Rough figures, taken from calculations and perturbed at random

{"compound": "monoclinic Ga2O3", "system": "nearest-neighbor pair of lithium on the gallium site and beryllium on the gallium site", "method": "approximate HSE06", "remark": "the host may rearrange around Be_Ga–Li_Ga(+2); the host may rearrange around Be_Ga–Li_Ga(+1)", "ε(+2/+1) above the valence band maximum [eV]": 0.43}